Estimated by a model fitted to DFT

estimated HSE06 run on m-HfO2, As_Hf substitution paired with a Be atom at an interstitial site (remark: shallow levels aren't counted) finished: transition level above valence band (+3/+1) = 2.61 eV
estimated r2SCAN run on 3C-SiC, Hf(C) diffusing via V(C) in the -2 charge state finished: migration barrier = 4.67 eV